ML-r2SCAN+rVV10 and r2SCAN predicts that Ge₁₀Se₃ (Im3̄) has a conduction-band polaron mass of 0.162 m_e.